Approximate values from a learned model for possibly hypothetical materials (not first-principles results).

We ran ML-r²SCAN on a KPrTe2(10-14) slab (R-3m) and found that its r2SCAN-calculated adsorption energy E_ads for OOH is 3.55 eV. We ran ML-RPBE on an AuRh2Na(110) slab (Fm-3m) and found that its DFT (RPBE) adsorption energy for H* is -0.57 eV.